Within ML-r²SCAN, Mg2ZnGa8 (space group P4/mmm) is found to have a reflection dip wavelength λ_dip of 613 nm.
Within ML-r²SCAN, YScZn (space group P-62m) is found to have a reflection dip wavelength λ_dip of 460 nm.
Within ML-r²SCAN, monoclinic Sc₃HfO₆ (space group No. 11) is found to have a reflection dip wavelength λ_dip of 516 nm.
tetragonal CaW₂Ge₂C (space group No. 123) was studied in ML-r²SCAN, where its reflection dip wavelength λ_dip equals 420 nm.
Within ML-r²SCAN, Mn9Ga4Al3 (space group P2/m) is found to have a reflection dip wavelength λ_dip of 466 nm.
Within ML-r²SCAN+rVV10, tetragonal La₄BiS₃ (space group No. 139) is found to have a reflection dip wavelength λ_dip of 671 nm.
Within ML-r²SCAN, orthorhombic WRh₆In (space group No. 17) is found to have a reflection dip wavelength λ_dip of 581 nm.
tetragonal Sr₂Pt₄SnS₃ (space group No. 115) was studied in ML-r²SCAN+rVV10, where its reflection dip wavelength λ_dip equals 447 nm.
tetragonal CsLa₂Bi₄Au₆ (space group No. 136) was studied in ML-r²SCAN+rVV10, where its reflection dip wavelength λ_dip equals 546 nm.
cubic Y₂AgBa (space group No. 225) was studied in ML-r²SCAN, where its reflection dip wavelength λ_dip equals 515 nm.
Ca2MgHgSn2 (space group P-6m2) was studied in ML-r²SCAN, where its reflection dip wavelength λ_dip equals 446 nm.
Within ML-r²SCAN+rVV10, monoclinic Y₄GeAs₂Se (space group No. 10) is found to have a reflection dip wavelength λ_dip of 519 nm.
orthorhombic LaY₂As₃ (space group No. 71) was studied in ML-r²SCAN+rVV10, where its reflection dip wavelength λ_dip equals 513 nm.
orthorhombic Ga₃Sn₆Rh₂Au (space group No. 59) was studied in ML-r²SCAN, where its reflection dip wavelength λ_dip equals 543 nm.
orthorhombic Sc₂CuNi₃ (space group No. 65) was studied in ML-r²SCAN, where its reflection dip wavelength λ_dip equals 466 nm.
Within ML-r²SCAN, Ca9Ta10Se12N6 (space group R3m) is found to have a reflection dip wavelength λ_dip of 498 nm.
Within ML-r²SCAN, monoclinic Mn₂As₂NiRhGa₂ (space group No. 3) is found to have a reflection dip wavelength λ_dip of 520 nm.
Within ML-r²SCAN, Sr9YSi6 (space group P-3m1) is found to have a reflection dip wavelength λ_dip of 533 nm.
rhombohedral Mg₄Rh₃Zn (space group No. 166) was studied in ML-r²SCAN, where its reflection dip wavelength λ_dip equals 492 nm.
Within ML-r²SCAN, tetragonal Ir₂PtIn (space group No. 123) is found to have a reflection dip wavelength λ_dip of 579 nm.
tetragonal Ti₃Ta₄Ir (space group No. 123) was studied in ML-r²SCAN, where its reflection dip wavelength λ_dip equals 439 nm.
monoclinic Sc₈TcRh₂ (space group No. 12) was studied in ML-r²SCAN, where its reflection dip wavelength λ_dip equals 482 nm.
orthorhombic La₃Pt₂Sb₂Si₄ (space group No. 71) was studied in ML-r²SCAN, where its reflection dip wavelength λ_dip equals 524 nm.
Ti3Sr3O (space group P3m1) was studied in ML-r²SCAN, where its reflection dip wavelength λ_dip equals 534 nm.